ML-r2SCAN meta-GGA predicts that triclinic Sr₂GaAlGe₂O₉ [P1̄, no. 2] has a compression modulus of 100 GPa.
ML-r2SCAN+rVV10 gives Ti5Pd [Cmmm] a compression modulus of 127 GPa.
ML-r2SCAN meta-GGA predicts that tetragonal RhCu₂Ga₇ [P4/mnc, no. 128] has a compression modulus of 105 GPa.
ML-r2SCAN+rVV10 predicts that monoclinic ThGaGeTe₅ [C2, no. 5] has a compression modulus of 21.2 GPa.